Approximate values: calculated results with some random noise added.

[approximate r²SCAN+rVV10 with HSE06 band edges] The hole barrier from the lower sheet into the upper for Mo0.25W0.75Te2 on PtTeS (remark: unreliable, as it has next to no gap; this method failed a lab check: barrier for holes) is about -1.1 eV.
The approximate r²SCAN+rVV10 with HSE06 band edges result for the hole barrier from the lower sheet into the upper of a CdCl2/SnSe2 heterobilayer (remark: this method failed a lab check: barrier for holes) is about 2.3 eV.
In the case of a Bi2Te3/MoSi2N4 heterobilayer (remark: this method failed a lab check: barrier for holes), the hole barrier from the lower sheet into the upper from approximate r²SCAN+rVV10 with HSE06 band edges is about -0.47 eV.
Modelling a HfS2/Bi2Te2S heterobilayer (remark: this method failed a lab check: barrier for holes) with approximate r²SCAN+rVV10 with HSE06 band edges, one finds that the hole barrier from the lower sheet into the upper is about 0.78 eV.
The approximate r²SCAN+rVV10 with HSE06 band edges value of the hole barrier from the lower sheet into the upper for a MgAl2Se4/SnS heterobilayer (remark: this method failed a lab check: barrier for holes) is 0.11 eV.
Result for ZrSeS on ZrSSe (remark: this method failed a lab check: barrier for holes), approximate r²SCAN+rVV10 with HSE06 band edges level, hole barrier from the lower sheet into the upper: 0.2 eV.
